ML estimates for known or invented materials

[ML-r2SCAN meta-GGA] SrTh₂Zr₆N₉ (strontium thorium zirconium nitride) in C2/m: unscreened plasma frequency = 4.89 eV
[ML-r2SCAN with HSE06 band edges] barium molybdate (BaMoO₄) in I4₁/a, N atom occupying an O lattice site (N_O) (remark: further charges may be stable): acceptor ionization energy (0/1-) = 2.55 eV
[ML-r2SCAN meta-GGA] Rb₂ZnSnTe₄ (rubidium zinc tin telluride) in I4̄2m, (102) surface: surface energy per unit area = 0.25 J m⁻²
[ML-r2SCAN meta-GGA] Ba₂Pt₄AuMg₃ intermetallic in P4̄m2: unscreened plasma frequency = 3.64 eV